All values below are estimates from a machine-learned model of what the named method would give, not calculations or measurements. Some random noise has been added.

Property: minimum segregation energy (interface minus semiconductor interior, at the most favourable site); system: an interstitial Mn atom at an interface site in the NbGe2 (CrSi2 type)/Si(111) stack (remark: an idealized interface); surrogate r2SCAN value: -2.5 eV.
Next is one vanadium atom in an interstitial position at the plane of contact between Nb3Ge and SiGe(110) (remark: an idealized interface), where surrogate r2SCAN puts the dopant segregation energy at -1.9 eV.
Within the surrogate r2SCAN approximation, the segregation energy (final minus initial energy as the dopant leaves the semiconductor interior for the best interface site) for Nb at an interstitial site at the buried interface of ZrAg-covered Si(001) (remark: an idealized interface) takes the value -2.6 eV.
For interstitial Mn placed at the IrSi-on-Si(110) interface (remark: an idealized interface), the best-site segregation energy (interface minus semiconductor interior) at the surrogate r2SCAN level of theory is about -2.27 eV.
Estimated best-site segregation energy (interface minus semiconductor interior) for substitutional P on the Si site where Yb3Ge5 meets Si(111) (remark: an idealized interface) (surrogate r2SCAN): -0.94 eV.
For the energy of segregation (dopant at the optimal interface site minus dopant in the semiconductor) of a substitutional P atom at the junction of amorphous Si0.9Ge0.1O2 and Si(001) (remark: an idealized interface; a learned potential made the glass), surrogate r2SCAN yields about -0.6 eV.
The short answer is that the surrogate r2SCAN interfacial segregation energy (energy at the preferred interface site, taking the semiconductor interior as zero) for an interstitial B atom sitting between the WSi2 film and the Si(001) surface (remark: an idealized interface) is about -3.4 eV.
Applied to substitutional Sb on the Ge site at the interface of Yb on Ge(110) (remark: an idealized interface), surrogate r2SCAN gives the interfacial segregation energy (energy at the preferred interface site, taking the semiconductor interior as zero) as -1.4 eV.
Next is the Al-on-Si substitution at the plane of contact between BaGe (relaxed from COD 2311050) and Si(001) (remark: an idealized interface), where surrogate r2SCAN puts the best-site segregation energy at -0.6 eV.
